Estimates, from a fitted model

Columns: ML-estimated mean atomic volume [Å³/atom]; ML-estimated characteristic Debye temperature [K]; ML-estimated melting point T_m [K]; ML-estimated enthalpy of formation [eV/atom]
V₂LaCsF₁₄ 16.35 220 596 -3.20
SbAsS 24.2 230 781 -0.18
KSe₂ 31.2 160 666 -0.73
SrBiSbO₆ (P4₂nm, tetragonal) 14.90 330 1633 -1.83
PrAs12Ir4 (Im-3) 18.54 320 1658 -0.58
GaBa₂As₄HO₁₄ 13.55 360 1212 -1.99
Li2TlBr3O9 14.80 240 609 -0.57
Ho2NiBi4O10 14.50 290 1498 -2.01
Eu₆SrP₄O₂₀ 12.48 420 1723 -3.27
InZnNaP₂O₈ 11.99 440 1406 -2.37
Zn₁₈Tl₂Te₉Se₆S₄ 25.0 230 1378 -0.71
Cd₂La 26.6 180 1227 -0.37
NaCdB3O6 11.22 410 1166 -2.39
Sb₂F₅ 16.73 210 590 -2.29
CsPO3 18.75 230 981 -2.58
SrLuCo4O7 12.76 360 1779 -2.06
Cu₃Mn₄BaO₁₂ (Im-3, cubic) 10.06 540 1532 -1.75
RbSm2Ag3S5 23.7 230 1334 -1.36
K₃In₁.₈Ga₀.₂As₃ 30.8 190 1020 -0.52
PtCdTeO₆ 12.33 340 1384 -1.11
RbHAsO₃F 15.43 260 729 -1.79
K2Al4Cl9O2 24.6 240 705 -2.30
NaCaBi2 30.3 150 968 -0.66
P₂Sn₃H₁₆O₁₀NF₆ 11.00 250 471 -1.39